| Formula | Symmetry | System | Functional | Remark | Result |
|---|---|---|---|---|---|
| Mg2TaVMoO9 | Pc | - | ML-r²SCAN+U | - | formation energy -2.7 eV/atom |
| AgPS | Pnma | N atom occupying a S lattice site, in the growth regime where the defect forms most readily | ML-r²SCAN with HSE06 band edges | further charges may be stable | formation energy with Fermi level in mid gap 2.2 eV |
| Ni(111) on TiC(001) (rock salt structure) | - | - | ML-r²SCAN+rVV10 | this method failed a lab check | work of separation 3.4 J/m² |
| Mn3Nb2V3 | P4/mmm | - | ML-DFT-r2SCAN | without LO-TO splitting | highest zone-center phonon 306 cm-1 |
| Bi | R-3m | Ag in dilute solid solution | ML-r²SCAN+rVV10 | - | heat of solution from its element 1.1 eV |
| Na3Ag4Si4 | P-4m2 | - | ML-DFT-r2SCAN | - | formation energy 0.0 eV/atom |
| Ba3YZn2 | P4mm | - | ML-DFT-r2SCAN | - | shear modulus 13 GPa |
| CaAu2Sb3 | Cmcm | - | ML-DFT-r2SCAN | - | plasma frequency 4.2 eV |
| Ga5AuSi(112) surface | P4/mmm | - | ML-DFT-r2SCAN | - | work function 4.4 eV |
| a-SiO2/(Cs,Tl)Ox/a-HfO2 (Cs:Tl = 75:25 in the interlayer) | - | - | ML-DFT-r2SCAN | a learned potential made the glass; this method failed a lab check; the HfO2 is largely crystalline | threshold shift -2.01 V |
| hexagonal ZnS(0001)A [4H polytype]/pyrochlore Gd2Ti2O7(100) | - | - | ML-r²SCAN+rVV10 with HSE06 band edges | 4f levels left out | valence offset (film less substrate) 1.6 eV |
| non-crystalline Si41Se59 | - | - | ML-r²SCAN with HSE06's shift | a learned potential made the glass; this method failed a lab check | predicted Tauc gap 2.4 eV |
| KCrTiO4 | P21/c | (010) surface | ML-DFT-r2SCAN | - | ionization potential 3.1 eV |
| Si/Y0.8Zr0.2O1.6 interface | - | - | ML-r²SCAN with hybrid band edges | a learned potential made the glass; this method failed a lab check | electron barrier 1.6 eV |
| non-crystalline Ta35Te43S22 | - | - | ML-r²SCAN+rVV10 | a learned potential made the glass | formation energy -0.5 eV/atom |
| CaSiAs2S6 | P21/c | neutral S vacancy, S-rich | ML-r²SCAN+rVV10 | - | formation energy 1.4 eV |
| Pb(001)/LiTaO3(11−20) (lithium niobate type) | - | - | ML-r²SCAN+rVV10 | this method failed a lab check | work of separation 0.4 J/m² |
| Li3YCo2Zr2N6 | Cm | - | ML-DFT-r2SCAN | - | electron effective mass 1.4 m_e |
| Co2Rh3Si(101) surface | P4/nmm | - | ML-DFT-r2SCAN | - | work function 4.6 eV |
| 1L MoSi2N4/PdBi2 interface | - | - | ML-r²SCAN+rVV10 | - | unrelaxed work of separation 0.3 J/m² |
| non-crystalline 40.8Al2O3·40SiO2·19.2Ta2O5 | - | - | ML-DFT-r2SCAN | a learned potential made the glass | predicted gap with tail states 3.8 eV |
| K3SbO(AsO4)2 | P212121 | - | ML-DFT-r2SCAN | - | electron effective mass 0.6 m_e |
| TiNbAlP2N2O8 | Pc | - | ML-DFT-r2SCAN | - | electronic permittivity by r2SCAN 4.1 |
| TiAl(101) on CaZrO3(001) (orthorhombic perovskite structure) | - | - | ML-r²SCAN+rVV10 with HSE06 band edges | - | electron barrier 1.0 eV |